None of the values below was calculated or measured; each is a machine-learned estimate of what the named method would yield. Some random noise has been added.

For the ZrGe₂/Si (001) heterointerface hosting an interstitial Hf atom (remark: an idealized interface), estimated r2SCAN meta-GGA gives the bulk-to-interface transfer energy (dopant energy at the best interface site minus that in the semiconductor) as -2.45 eV.
Method: estimated HSE06 hybrid DFT; property: complex binding energy (neutral defects, positive if bound); structure: Se substituting for P adjacent to Zn substituting for Ga in 3C-gallium phosphide; value: about 2.40 eV.
The binding energy (positive if they attract) (between neutral defects) obtained with estimated HSE06 hybrid DFT for a N vacancy defect neighboring a Se-on-N substitution in hexagonal BN is 3.4 eV.
In the case of the complex formed by substitutional S on the Ge site and substitutional Ba on the Ge site in zincblende SiGe (F-43m, an ordered alloy), the association energy for neutral pair from neutral constituents (positive means attraction) from estimated HSE06 hybrid DFT is about 2.9 eV.
